Estimates from a network trained on simulations for known or invented materials

With ML-DFT-r2SCAN, we obtain for pectolite (NaCa2Si3O9H) a hole mass of 9.9 m_e.
Calculations on C10H9FN2O4 (P-1) with ML-r2SCAN+rVV10 yield a hole mass of 10.6 m_e.
Calculations on C4H7N3O5Si (Cc) with ML-r2SCAN+rVV10 yield a hole mass of 10.1 m_e.
Calculations on CuIn2Si3PN8 (P1) (carriers: holes) with ML-HSE06 with spin-orbit coupling where it matters, averaged at 300 K yield a mean hole mass in HSE06 of 3.06 mₑ.
With ML-DFT-r2SCAN, we obtain for Cs2Li16Si4SnO19 (P-4m2) a hole mass of 6.0 m_e.
Calculations on Pd2RbF5 (P21) with ML-DFT-r2SCAN yield a hole mass of 3.8 m_e.
Calculations on niobyl arsenate (P-1) with ML-DFT-r2SCAN yield a hole mass of 3.6 m_e.
With ML-DFT-r2SCAN, we obtain for lanthanum pyrosilicate (C2/m) a hole mass of 2.95 m_e.
Calculations on MgFeO2 (R-3m) with ML-r2SCAN+U yield a hole mass of 10.1 m_e.
With ML-r2SCAN+U, we obtain for SiAlO4 (C2221) a hole mass of 7.1 m_e.
With ML-DFT-r2SCAN, we obtain for Sn2CuO5 (Pnn2) a hole mass of 7.8 m_e.
With ML-DFT-r2SCAN, we obtain for GaBa4SbO8 (Cmmm) a hole mass of 2.79 m_e.
Calculations on RuRb2Cs2O4 (C2/m) with ML-DFT-r2SCAN yield a hole mass of 24.2 m_e.
Calculations on barium metatantalate (P4/mmm) with ML-DFT-r2SCAN yield a hole mass of 2.09 m_e.
With ML-r2SCAN+rVV10, we obtain for K2Sc2TlGa3I12 (P2/c) a hole mass of 1.73 m_e.
With ML-r2SCAN+rVV10, we obtain for LiAlSnSe4 (R3) a hole mass of 1.54 m_e.
With ML-r2SCAN+rVV10, we obtain for Cd33Br64 (R-3) a hole mass of 5.0 m_e.
With ML-r2SCAN+U, we obtain for Y14MgSc2Mn7O32 (C2) a hole mass of 16.2 m_e.
With ML-r2SCAN+rVV10, we obtain for In2NaKTe4 (P2/c) a hole mass of 0.74 m_e.
With ML-DFT-r2SCAN, we obtain for Sr3Se2F2 (I213) a hole mass of 2.01 m_e.
With ML-r2SCAN+U, we obtain for AcCrO3 (Pnma) a hole mass of 4.1 m_e.
Calculations on IrPdAg2F8 (P-1) with ML-DFT-r2SCAN yield a hole mass of 4.5 m_e.
Calculations on Ba8Ca3Mg3Pt2Se12 (Pna21) with ML-r2SCAN+rVV10, without spin-orbit coupling, averaged at 300 K, over all directions yield a mean hole mass of 1.86 mₑ.
With ML-r2SCAN+rVV10, we obtain for C16H17ClI2O3 (P-1) a hole mass of 8.1 m_e.
With ML-DFT-r2SCAN, we obtain for RuZrTe (F-43m) a hole mass of 0.61 m_e.
Calculations on TlY(BO3)2 (R-3) with ML-DFT-r2SCAN yield a hole mass of 2.16 m_e.
With ML-DFT-r2SCAN, we obtain for AcBrF2 (Cmcm) a hole mass of 2.07 m_e.
With ML-r2SCAN+rVV10, we obtain for CdNaCsSe2 (I-4m2) a hole mass of 1.20 m_e.
Calculations on NbScCa2O6 (R3) with ML-DFT-r2SCAN yield a hole mass of 4.2 m_e.
Calculations on GaSrS3 (P21/c) with ML-DFT-r2SCAN yield a hole mass of 2.57 m_e.
Calculations on Si8BC6N (P21/m) with ML-DFT-r2SCAN yield a hole mass of 0.59 m_e.
Calculations on PdFr2I2Cl4 (I4/mmm) with ML-r2SCAN+rVV10 yield a hole mass of 0.88 m_e.